Machine-learning estimates, not calculations

Re(10-10) on Bi2MoO6(110)
functional: ML-estimated r²SCAN+rVV10
remark: this method failed a lab check: work of separation
ideal work of separation: 1.98 J/m²

FeRh(110) on PdCoO2(01-12)
functional: ML-estimated r²SCAN+rVV10
ideal work of separation: 3.11 J/m²